At the ML-r2SCAN level, Sc2AuGa (Ima2) shows a mean interband ε2 from 800 to 2500 nm of 32.7.

According to ML-r2SCAN, Zn2PbSiAs4 (I-4) has a volume of 24.0 Å³/atom.

According to ML-r²SCAN with HSE06 band edges, the TiAl–3C-SiC (110) interface (remark: this method failed a lab check) has a hole barrier of 1.84 eV.

According to ML-r²SCAN+rVV10 shifted to the HSE06 gap, K2RbBiBr6 (No. 14) has a predicted onset above band gap of 0.060 eV.